Machine-learning estimates, not calculations

β-Ga2O3, complex of I on the O site and substitutional Li on the Ga sublattice; ML-predicted HSE06; pair binding energy (I_O(+1) + Li_Ga(-2) → I_O–Li_Ga(-1)) 1.8 eV
4H-SiC (space group P63mc), Ag_C-As_C complex; estimated HSE06; complex binding energy, Ag_C(-1) + As_C(+1) → Ag_C–As_C(0) 0.62 eV
α-quartz SiO2 (space group P3221), 1NN complex of Zn at a site normally held by Si with the C_O substitutional defect; surrogate HSE06; charge-conserving binding energy for C_O(-1) + Zn_Si(-2) → C_O–Zn_Si(-3) -1.6 eV
HfZrO4 (space group Pc), Be_Hf-Lu_Hf pair, an ordered alloy; ML-estimated HSE06; binding energy (positive if they attract) (Be_Hf(0) + Lu_Hf(-1) → Be_Hf–Lu_Hf(-1)) 0.92 eV
wurtzite gallium nitride (space group P6₃mc, no. 186), Cr in an interstitial position neighboring vanadium in an interstitial position; ML-HSE06; E_bind ((Crᵢ-vanadiumᵢ)••••• from Crᵢ•• + vanadiumᵢ•••, energy cost of separating the pair) -1.8 eV
wurtzite ZnO (space group P63mc), empty O lattice site and the Sb_Zn substitutional defect side by side; ML-predicted HSE06; E_B (neutral) -1.12 eV
theta-Al2O3, W_Al-V_Al complex; ML-predicted HSE06; pair binding energy (W_Al(+2) + v_Al(-3) → W_Al–v_Al(-1)) 3.21 eV
cubic Y2O3 (space group Ia-3), Sr on Y's site next to Ta on Y's site; ML-predicted HSE06; binding energy of the 0 complex 0.46 eV
Si2N2O (space group Cmc21), nearest-neighbor pair of interstitial Mn and a Na atom occupying a Si site; ML-predicted HSE06; binding energy of the -3 complex 0.89 eV
cubic diamond (C), As on C's site next to interstitial Co; ML-HSE06; neutral-state association energy 2.36 eV
monoclinic ZrO2 (space group P21/c), Zn substituting for Zr beside a Hf atom occupying a Zr site; ML-predicted HSE06; charge-conserving binding energy for Hf_Zr(0) + Zn_Zr(-2) → Hf_Zr–Zn_Zr(-2) 0.06 eV
zinc-blende GaAs (space group F-43m), F_As substitution beside Cu in place of one Ga atom; surrogate HSE06; charge-neutral pair binding energy 2.78 eV
silicon, Pd at a Si site paired with a Fe_i interstitial; ML-estimated HSE06; binding energy at E_F = the valence band's top 0.3 eV
wurtzite AlN, complex of interstitial beryllium and interstitial hydrogen; ML-HSE06; binding energy (positive if they attract) (Fermi level at the conduction band's bottom) 0.34 eV
monoclinic HfO2 (space group P21/c), one F atom in place of a host O atom adjacent to one P atom in place of a host Hf atom; ML-predicted HSE06; association energy for F_O(-1) + P_Hf(-3) → F_O–P_Hf(-4) 1.66 eV
cubic In2O3, Li at an In site next to Se on the O site; ML-estimated HSE06; binding energy (positive if they attract) (Li_In(0) + Se_O(+2) → Li_In–Se_O(+2)) 4.2 eV
zinc-blende ZnSe, extra, interstitial O atom beside a F_Se substitution; estimated HSE06; association energy for F_Se(+1) + O_i(0) → F_Se–O_i(+1) 0.64 eV
cubic Sc2O3 (space group Ia-3), Li at a site normally held by Sc and the N_O substitutional defect on neighbouring sites; estimated HSE06; fixed-charge binding energy (q = -1) 1.19 eV
molybdenite (MoS2) (space group P63/mmc), complex of germanium at a molybdenum site and substitutional nitrogen on the sulfur sublattice; ML-HSE06; reaction energy gain for Ge_Mo(-1) + N_S(-1) → Ge_Mo–N_S(-2) -0.3 eV
bulk 2H-WS2, Zn_W-Mn_i complex; ML-estimated HSE06; binding energy when E_F lies at the conduction band's bottom 2.01 eV
rutile TiO2, Re occupying one Ti site next to Be substituting for Ti; estimated HSE06; defect-pair binding energy for Be_Ti(-2) + Re_Ti(+3) → Be_Ti–Re_Ti(+1) 0.68 eV
rutile SnO2, 1NN complex of Be occupying one Sn site with In occupying one Sn site; ML-estimated HSE06; complex binding energy with E_F at mid-gap 0.24 eV
germanium, substitutional Ni on the Ge sublattice next to an extra, interstitial F atom; ML-HSE06; binding energy for E_F pinned at the conduction band's bottom -0.14 eV
h-BN (space group P63/mmc), Hf on B's site next to interstitial vanadium (V, which isn't a vacancy); surrogate DFT-HSE06; binding energy (positive if they attract) (Hf_B(0) + vanadium_i(+1) → Hf_B–vanadium_i(+1)) 1.89 eV
rhombohedral LaAlO3, Ca_La-W_La complex; ML-HSE06; complex binding energy for total charge -2 -0.02 eV
cuprite Cu2O, first-neighbour pair formed by interstitial Be and a single Br atom replacing O; surrogate HSE06; binding energy for Br_O(-1) + Be_i(+1) → Br_O–Be_i(0) 0.75 eV
MgO (space group Fm-3m), substitutional N on the O site adjacent to substitutional S on the O site; estimated HSE06; binding energy (positive if they attract) (N_O(-1) + S_O(0) → N_O–S_O(-1)) 0.02 eV
In0.5Ga0.5As, with In and Ga in alternate (001) planes (the real alloy is mostly random), Sn substituting for In as a nearest neighbour of an extra Li atom between lattice sites; estimated HSE06; pair binding energy for a Fermi level at the conduction band's bottom -0.35 eV
zinc-blende SiGe, interstitial Li with an interstitial F atom as its nearest neighbour, an ordered alloy; surrogate HSE06; neutral complex dissociation energy 1.69 eV
InGaZnO4 (space group P2/m), Mg_Ga substitutional defect directly beside Hf at a site normally held by In, an ordered alloy; estimated HSE06; energy released by the reaction Hf_In(+1) + Mg_Ga(0) → Hf_In–Mg_Ga(+1) 0.14 eV